Predictions of a model fitted to DFT for real and hypothetical materials:

[ML-r²SCAN with HSE06 band edges] BePd on an InGaAs2(110) substrate (remark: this method failed a lab check): n-type Schottky barrier = -0.09 eV
[ML-DFT (r2SCAN)] GaPb–HfO2 interface (remark: a learned potential made the glass): unrelaxed W_sep = 0.35 J m⁻²
[ML-DFT (r2SCAN)] Mg5CaAs4 in P42/nmc: electron band mass = 0.40 m_e
[ML-r²SCAN+rVV10] CuAu(101) on YVO4(100) (zircon structure) (remark: this method failed a lab check): work of interfacial separation per unit area = 0.64 J m⁻²
[ML-DFT (r2SCAN)] MnZnTeO6(0001) surface in P312: ionisation energy = 7.63 eV
[ML-r²SCAN+rVV10] 1L GaTe in contact with CoSi2(111): unrelaxed work of adhesion = 0.33 J m⁻²
[ML-DFT (r2SCAN)] crystalline Ba3HfN4–HfSiO4 interface, with 2 O/nm² at the interface (remark: a learned potential made the glass): unrelaxed W_sep = 2.28 J m⁻²
[ML-r²SCAN+rVV10] CaAsS in Pnma, (001) surface, from the bulk band edges: ionisation energy = 4.45 eV